Rough figures, taken from calculations and perturbed at random.

Next is La-vacancy-assisted migration of La-site Al in lanthanum sesquioxide (La$_{2}$O$_{3}$) (P-3m1, No. 164, hexagonal, triply negative) (remark: The lowest form's or the saddle's largest moves, in the smaller cell and then in HSE06, add up to over 0.8 Å, so HSE06's value is less sure), where approximate r2SCAN puts the upper bound on the migration barrier (in all three dimensions) at 2.18 eV.
For interstitial Ta diffusion in aluminum(III) oxide (Al$_{2}$O$_{3}$) (C2/m, No. 12, θ-phase, net charge +5) (remark: r2SCAN's barrier changed by +0.77 eV from the smaller supercell to the larger, so it may not be converged in the cell's size; In r2SCAN a form with the displaced host atom further from the guest, or the host further rearranged, lies up to 0.3 eV below the lowest compact form; The r2SCAN search in 240 sites also met a path whose top is at only about 2.1 eV), approximate r2SCAN gives the upper bound on the migration barrier (within the (1 0 0) plane) as about 2.61 eV.
The predicted upper bound on the migration barrier (in all three dimensions) for Ti-vacancy-assisted migration of Ti-site In in titanium disilicide (TiSi$_{2}$) (Fddd, No. 70, C54), using approximate r2SCAN, is about 4.40 eV.
What does approximate r2SCAN give for the upper bound on the migration barrier (within the (0 1 0) plane) of interstitial Al diffusion in hafnium(IV) oxide (HfO$_{2}$) (Pca2$_{1}$, No. 29, polar orthorhombic, triply positive) (remark: 1 of the search's elastic bands or relaxations gave no result, which could hide a lower path)? about 2.9 eV.
The approximate r2SCAN number for the upper bound on the migration barrier (in all three dimensions) of interstitial Co diffusion in zinc monoxide (ZnO) (P6$_{3}$mc, No. 186, wurtzite, doubly positive, unpaired electrons: 3) is about 0.73 eV.
[approximate r2SCAN] The upper bound on the migration barrier (in all three dimensions) for interstitial Al diffusion in zinc monoxide (ZnO) (P6$_{3}$mc, No. 186, wurtzite, triply positive) (remark: In r2SCAN a form with the displaced host atom further from the guest, or the host further rearranged, lies up to 0.3 eV below the lowest compact form) is about 1.44 eV.
The entry for interstitial F diffusion in hafnium(IV) oxide (HfO$_{2}$) (P2$_{1}$/c, No. 14, monoclinic, singly negative) records the approximate r2SCAN upper bound on the migration barrier (in all three dimensions) as 2.34 eV.
